Machine-learning estimates for real and hypothetical materials

Task: estimate the ML-r²SCAN result for Cs2Ca5Si7Pt (P4/nbm).
Answer: formation energy -0.52 eV per atom

Task: estimate the ML-r2SCAN+rVV10 result for Pbcm TlF(001) on I41/a BaWO4(001) (remark: this method failed a lab check).
Answer: work of separation 0.47 J/m²